ML-DFT (r2SCAN) gives cubic LaCoIr2Al4 (space group F-43m) a formation energy of -0.70 eV atom⁻¹. ML-r²SCAN+rVV10 predicts that trigonal Rb2Ge3Cd3Po4Te3 (space group P3) has a formation energy of -0.42 eV atom⁻¹. ML-DFT (r2SCAN) predicts that tetragonal BaLaMnIrO2 (space group P4/nmm) has a formation energy of -2.08 eV atom⁻¹. ML-r²SCAN+U gives monoclinic AgMgZnAlO4 (space group Pc) a formation energy of -2.24 eV atom⁻¹. ML-r²SCANh predicts that triclinic Cs2CoSnSb4Se9 (space group P1) has a formation energy of -0.58 eV atom⁻¹. ML-DFT (r2SCAN) gives monoclinic PdPtF5 (space group C2/c) a formation energy of -1.33 eV atom⁻¹. ML-DFT (r2SCAN) gives hexagonal CaNi3ZnAl (space group P-6m2) a formation energy of -0.36 eV atom⁻¹. ML-r²SCAN+rVV10 gives triclinic La6SmIn13PtAu3 (space group P-1) a formation energy of -0.72 eV atom⁻¹. ML-r²SCAN+rVV10 gives Rb3HPo (space group Cm) a formation energy of -0.76 eV atom⁻¹. ML-DFT (r2SCAN) gives Ag3WGa2 (space group P4/mmm) a formation energy of 0.12 eV atom⁻¹. ML-hybrid DFT (HSE06) gives monoclinic ScV2O6 (space group Cm) a formation energy of -2.81 eV atom⁻¹. ML-DFT (r2SCAN) gives cubic K6O(PO4)Br (space group F-43m) a formation energy of -1.99 eV atom⁻¹.